Estimates from a network trained on simulations for real and hypothetical materials (not calculations).

Q: What does ML-r²SCAN give for Mg2B5 (P6/m, hexagonal)?
A: The vib. free energy (298 K) is 85 meV per atom.